Machine-learning estimates, not calculations

When AlB2(0001) on a RuAs2(010) substrate is calculated with surrogate r²SCAN+rVV10 (remark: this method failed a lab check: work of separation), the work of interfacial separation is 2.49 J/m².
We ran surrogate r²SCAN+rVV10 on the WC-terminated W2C(110)–Y(0001) interface (remark: this method has passed no lab check, and failed one on pairs that react) and found that its work of separation (WoS) is 4.05 J/m².
We ran surrogate r²SCAN+rVV10 on AuSn(0001) on a Rh(110) substrate and found that its work of interfacial separation is 3.39 J/m².
When P63/m Nb3Se4(10-10) on I4/mmm In(110) is calculated with surrogate r²SCAN+rVV10, the work of interfacial separation is 1.28 J/m².
When ZrSi(111) on a LaCuO3(11-20) substrate is calculated with surrogate r²SCAN+rVV10, the work of interfacial separation is 3.38 J/m².
We ran surrogate r²SCAN+rVV10 on P63/mmc LiO(0001) on P63/mmc MoTe2(0001) and found that its work of interfacial separation is 0.39 J/m².
When Sb(01-15) on a Li2PdO2(001) substrate is calculated with surrogate r²SCAN+rVV10 (remark: this method failed a lab check: work of separation), the work of interfacial separation is 0.3 J/m².
When Ir(111) on B-ended NbB2(0001) (aluminium diboride structure) is calculated with surrogate r²SCAN+rVV10 (remark: this method has passed no lab check, and failed one on pairs that react), the work of separation (WoS) is 4.48 J/m².
We ran surrogate r²SCAN+rVV10 on P4/mmm BaNb4O6(100) on F-43m GaAs(110) (remark: this method failed a lab check: work of separation) and found that its work of interfacial separation is 1.36 J/m².
We ran surrogate r²SCAN+rVV10 on P63/mmc AlTi4N3(0001) on Im-3m Cs(111) and found that its work of interfacial separation is 0.98 J/m².
We ran surrogate r²SCAN+rVV10 on PrCd(110) on a Nb4O5(100) substrate and found that its work of interfacial separation is 2.65 J/m².
When Pnma IrSi(101) on I41/amd Sn(100) is calculated with surrogate r²SCAN+rVV10, the work of interfacial separation is 1.82 J/m².
We ran surrogate r²SCAN+rVV10 on C2/m Nb2Se(001) on P4/mbm KAlF4(001) (remark: this method failed a lab check: work of separation) and found that its work of interfacial separation is 0.17 J/m².
When P63/mmc Ho(10-10) on Pnma Ni2Si(101) is calculated with surrogate r²SCAN+rVV10, the work of interfacial separation is 3.82 J/m².
We ran surrogate r²SCAN+rVV10 on the TaB(111)–CoAl(110) interface (remark: this method has passed no lab check, and failed one on pairs that react) and found that its work of separation (WoS) is 4.17 J/m².
When SrMg(110) on a MoP2(010) substrate is calculated with surrogate r²SCAN+rVV10, the work of interfacial separation is 1.98 J/m².
When Cu2ZnSnSe4(001) on a NdB3O6(10-1) substrate is calculated with surrogate r²SCAN+rVV10, the work of interfacial separation is 0.52 J/m².
We ran surrogate r²SCAN+rVV10 on Hf(0001) on a CsCl(100) substrate (remark: this method failed a lab check: work of separation) and found that its work of interfacial separation is 0.86 J/m².
When δ-NbN(100) on a Sr2Si(001) substrate is calculated with surrogate r²SCAN+rVV10 (remark: this method failed a lab check: work of separation), the work of interfacial separation is 0.99 J/m².
When CoSn2(101) on an As(0001) substrate is calculated with surrogate r²SCAN+rVV10, the work of interfacial separation is 0.72 J/m².
When Cmcm ScGe2(010) on P4mm BaTiO3(110) is calculated with surrogate r²SCAN+rVV10 (remark: this method failed a lab check: work of separation), the work of interfacial separation is 1.52 J/m².
When TmMg(100) on a CoGe(001) substrate is calculated with surrogate r²SCAN+rVV10, the work of interfacial separation is 3.93 J/m².
When CuSe2(010) on a Ba3W2O9(01-12) substrate is calculated with surrogate r²SCAN+rVV10 (remark: this method failed a lab check: work of separation), the work of interfacial separation is 0.3 J/m².
When Pd7Se4(010) on a VB(001) substrate is calculated with surrogate r²SCAN+rVV10, the work of interfacial separation is 3.83 J/m².